Machine-learning estimates for real and hypothetical materials (not calculations):

| formula | symmetry | case | theory | remark | result |
|---|---|---|---|---|---|
| Sn(100) on top of MgF2(110) (rutile type) | - | - | ML-r²SCAN+rVV10 with HSE06 band edges | - | electron barrier 2.65 eV |
| potassium sulphate (K2SO4) | Fddd | - | ML-HSEsol | - | estimated band gap 7.20 eV |
| GaSb0.875As0.125/GaSb interface on GaAs(001) | - | - | ML-HSE06 with spin–orbit coupling | this method failed a lab check | electron barrier from the first layer into the second 0.00 eV |
| SiO2/HfO2 (amorphous, oxide dipole layer with Dy/Ge = 50/50) | - | - | ML-r²SCAN | a learned potential made the glass; this method failed a lab check; the HfO2 is largely crystalline | threshold shift -0.199 V |
| CeAl2O4F | Pbca | - | ML-r²SCAN+U | - | shear modulus 84 GPa |
| melt-quenched amorphous Zr0.85Ti0.07N0.08 | - | - | ML-r²SCAN | a learned potential made the glass; the modulus is about 15% above a fully relaxed glass's | Young's modulus 77 GPa |
| KZn2(GaO3)F2(0001) surface | R32 | - | ML-r²SCAN | - | ionization potential 5.39 eV |
| Zr2Ru2Sn3 | P-1 | - | ML-r²SCAN | - | bulk modulus 126 GPa |
| Ge4N(3 1 0) surface | Pm-3m | - | ML-r²SCAN | - | work function 4.57 eV |
| YLa2TeSi4 | Cmcm | - | ML-HSE | - | energy of formation -0.92 eV per atom |
| Hf2PbB | P63/mmc | neutral B vacancy, B-rich | ML-r²SCAN | - | defect formation energy 2.64 eV |
| Ti2Nb3Cu2 | I4/mmm | point defect V_{Nb}^{0}, Nb-rich conditions | ML-r²SCAN | - | defect formation energy 2.31 eV |
| BN(0001) [P63/mmc]/Ca2Sn(101) [Pnma] | - | - | ML-r²SCAN+rVV10 with HSE06 band edges | - | valence offset (film less substrate) -4.29 eV |
| a-Fe0.91Pt0.09 | - | - | ML-r²SCAN | a learned potential made the glass | density 8.81 g/cm³ |
| Au(111) on top of LiGaO2(010) (β-NaFeO2 type) | - | - | ML-r²SCAN+rVV10 | this method failed a lab check | work of separation 0.92 J/m² |
| Ni4InSn3 | Pmmn | (011) surface | ML-r²SCAN | - | work function 4.45 eV |
| Ca3O2(10-14) surface | R-3m | - | ML-r²SCAN | - | adsorption energy of OH by r2SCAN -2.66 eV |
| ScIrPd4Ga | P4/mmm | - | ML-r²SCAN | - | plasma frequency 4.10 eV |
| NaFe2H8 | C2/m | - | ML-r²SCAN+U+rVV10 | - | hole mass 7.0 m_e |
| HoTaGa(2 1 0) surface | Pnma | - | ML-r²SCAN | - | work function 3.90 eV |
| Im-3m Cs(100) on P3121 Te(10-10) | - | - | ML-r²SCAN+rVV10 | this method failed a lab check | work of separation 1.04 J/m² |
| β-Ga1.25Al0.75O3/β-Ga0.5Al1.5O3 interface on β-Al0.5Ga1.5O3(010) | - | - | an ML model of a dielectric-dependent hybrid with spin–orbit coupling | this method failed a lab check | hole barrier from the first layer into the second 0.15 eV |
| melt-quenched amorphous Ga0.22C0.55H0.23 (ρ = 2.154 g/cm³) | - | - | ML-r²SCAN+rVV10 | a learned potential made the glass | formation energy 0.29 eV/atom |
| Sr2Ca2Sb2O | I4/mmm | - | ML-r²SCAN | - | bulk modulus 49.2 GPa |
| Ta4Ni7Ir7Se2(1 1 1) surface | Immm | - | ML-RPBE | - | adsorption energy of CO by RPBE -1.60 eV |
| Y4MgScGa2Pd | I4/mmm | - | ML-r²SCAN | - | shear modulus 35.3 GPa |
| NbWB2 | Amm2 | (111) surface | ML-r²SCAN | - | adsorption energy of H by r2SCAN -0.49 eV |
| Ba2Ac2Bi7 | P-1 | - | ML-r²SCAN+rVV10 | - | plasma frequency 2.18 eV |
| Gd3MoO7 | Pnma | - | ML-r²SCAN+U | - | estimated band gap 1.26 eV |
| Ca2Pt3Ga(0001) surface | R-3m | - | ML-GGA-PBEsol | - | surface energy 1.28 J/m² |
| SbPt3 | Pm-3m | - | ML-r²SCAN | without LO-TO splitting | top optical phonon 168 cm⁻¹ |
| K4I3Cl | Cmmm | - | ML-r²SCAN+U+rVV10 | - | estimated band gap 4.38 eV |